Estimated by a model fitted to DFT

formula & functional & remark & result \\
\hline
Mg(0001)/AlN(112̄0) (wurtzite structure) & ML-predicted r²SCAN+rVV10 & this method failed its lab check & work of separation (WoS) 1.57 J/m² \\
SnF₃(110) deposited on AgAlO₂(101̄0) & ML-predicted r²SCAN+rVV10 & - & work of interfacial separation 0.75 J/m² \\
P₂O₅(100) deposited on Al₂TiO₅(010) & ML-predicted r²SCAN+rVV10 & - & work of interfacial separation 0.27 J/m² \\
LiPb(112̄0) deposited on MnS(100) & ML-predicted r²SCAN+rVV10 & this method failed a lab check: work of separation & work of interfacial separation 0.79 J/m² \\
WP₂(010) deposited on K₂PtS₂(011) & ML-predicted r²SCAN+rVV10 & this method failed a lab check: work of separation & work of interfacial separation 0.41 J/m² \\
MgAg(100) deposited on MgAl₂Se₄(0001) & ML-predicted r²SCAN+rVV10 & this method failed a lab check: work of separation & work of interfacial separation 0.37 J/m² \\
Pd(110) deposited on YSF(101̄0) & ML-predicted r²SCAN+rVV10 & this method failed a lab check: work of separation & work of interfacial separation 1.56 J/m² \\
CoGe(001) deposited on BaO(100) & ML-predicted r²SCAN+rVV10 & this method failed a lab check: work of separation & work of interfacial separation 1.61 J/m² \\
CuAl₂(110) deposited on TiAl₃(101) & ML-predicted r²SCAN+rVV10 & - & work of interfacial separation 2.91 J/m² \\
Na(100) deposited on Y₂C₃(100) & ML-predicted r²SCAN+rVV10 & - & work of interfacial separation 0.8 J/m² \\
Fm-3m MgO(100) on P-4m2 CdZnTe2(001) [zincblende (100)] & ML-predicted r²SCAN+rVV10 & - & work of interfacial separation 0.38 J/m² \\
WSi₂(001) deposited on YB₆(110) & ML-predicted r²SCAN+rVV10 & - & work of interfacial separation 3.03 J/m² \\
PbTe(110) deposited on Cu₂CdSnTe₄(101) & ML-predicted r²SCAN+rVV10 & - & work of interfacial separation 0.59 J/m² \\
BaS(100) deposited on CsF(110) & ML-predicted r²SCAN+rVV10 & - & work of interfacial separation 0.46 J/m² \\
Fm-3m SrS(100) on Cmcm CaPtO3(011) & ML-predicted r²SCAN+rVV10 & - & work of interfacial separation 1.2 J/m² \\
NbGe₂(0001) deposited on Ni₃P(101) & ML-predicted r²SCAN+rVV10 & - & work of interfacial separation 3.1 J/m² \\